{"formula": "TeSeO₄", "sg": "Cc, #9", "case": "oxygen interstitial (Oᵢ), at the defect's most favorable μ limit", "xc": "ML-r2SCAN with HSE06 band edges", "remark": "further charges may be stable", "formation energy with the Fermi level at midgap [eV]": 1.28}
{"formula": "Zn8TeSe7", "sg": "F-43m", "case": "Mn on Zn's site, in the growth that favours it most", "xc": "ML-r2SCAN with HSE06 band edges", "remark": "further charges may be stable", "formation energy with the Fermi level at midgap [eV]": -0.04}
{"formula": "Sn(SeO₃)₂", "sg": "P2₁/c, #14", "case": "chlorine incorporated on the oxygen sublattice (Cl_O), at the defect's most favorable μ limit", "xc": "ML-r2SCAN with HSE06 band edges", "remark": "further charges may be stable", "formation energy with the Fermi level at midgap [eV]": 1.84}
{"formula": "DyCuW₂O₈", "sg": "P2/c, #13", "case": "nickel incorporated on the tungsten sublattice (Ni_W)", "xc": "an ML model of the study of a defect (r2SCAN, against HSE06's band edges, with one trapped carrier's self-interaction removed)", "remark": "further charges may be stable", "defect formation enthalpy at mid-gap E_F under the growth conditions most favourable to the defect [eV]": 0.95}
{"formula": "Bi₁₂SnO₂₀", "sg": "I23, #197", "case": "antimony incorporated on the tin sublattice (Sb_Sn), at the defect's most favorable μ limit", "xc": "ML-r2SCAN with HSE06 band edges", "remark": "further charges may be stable", "formation energy with the Fermi level at midgap [eV]": -0.86}
{"formula": "Cu₂CdGeSe₄", "sg": "P1, #1", "case": "antisite germanium on the copper sublattice (Ge_Cu), at the defect's most favorable μ limit", "xc": "ML-r2SCAN with HSE06 band edges", "remark": "further charges may be stable", "formation energy with the Fermi level at midgap [eV]": 1.38}
{"formula": "Ba₃Si₂As₄", "sg": "C2/c, #15", "case": "arsenic interstitial (Asᵢ), at the defect's most favorable μ limit", "xc": "ML-r2SCAN+rVV10 with HSE06 band edges", "remark": "further charges may be stable", "formation energy with the Fermi level at midgap [eV]": 1.47}
{"formula": "BaTiO₃", "sg": "C222₁, #20", "case": "lanthanum incorporated on the barium sublattice (La_Ba), at the defect's most favorable μ limit", "xc": "ML-r2SCAN with HSE06 band edges", "remark": "further charges may be stable", "formation energy with the Fermi level at midgap [eV]": -1.60}
{"formula": "Pr3Cu3Sb4", "sg": "I-43d", "case": "Al on Cu's site", "xc": "an ML model of the study of a defect (r2SCAN, against HSE06's band edges)", "remark": "further charges may be stable", "defect formation enthalpy at mid-gap E_F under the growth conditions most favourable to the defect [eV]": 2.03}
{"formula": "Cu₂InAlTe₄", "sg": "I4̄, #82", "case": "manganese incorporated on the aluminum sublattice (Mn_Al)", "xc": "an ML model of the study of a defect (r2SCAN+rVV10, against HSE06's band edges)", "remark": "further charges may be stable", "defect formation enthalpy at mid-gap E_F under the growth conditions most favourable to the defect [eV]": -0.11}
{"formula": "HfNb₃O₆", "sg": "R3̄, #148", "case": "phosphorus incorporated on the oxygen sublattice (P_O), at the defect's most favorable μ limit", "xc": "ML-r2SCAN with HSE06 band edges", "remark": "further charges may be stable", "formation energy with the Fermi level at midgap [eV]": 2.61}
{"formula": "Cu₂Hg₃S₄", "sg": "Pbcn, #60", "case": "antisite copper on the sulfur sublattice (Cu_S), at the defect's most favorable μ limit", "xc": "ML-r2SCAN+rVV10 with HSE06 band edges", "remark": "further charges may be stable", "formation energy with the Fermi level at midgap [eV]": 1.08}